ML estimates for known or invented materials.

interface of Ge0.46875Si0.53125 with In0.0625Ga0.9375As0.875P0.125 (substrate: GaAs(110))
functional: ML-HSE06+SOC
remark: this method failed a lab check
electron barrier from the first layer into the second: 0.14 eV

GaAs/Al0.9375Ga0.0625P on GaAs(110)
functional: ML-HSE06+SOC
remark: this method failed a lab check
electron barrier from the first layer into the second: -0.18 eV